Machine-learning estimates, not calculations

| crystal | symmetry | system | functional | binding energy of the complex (B_Hf• + Lu_Hf′ -> (B_Hf-Lu_Hf)×, energy cost of separating the pair) [eV] |
|---|---|---|---|---|
| monoclinic HfO2 | P21/c, monoclinic | Lu-B pair (Lu_Hf–B_Hf) | ML-predicted HSE06 | 1.26 |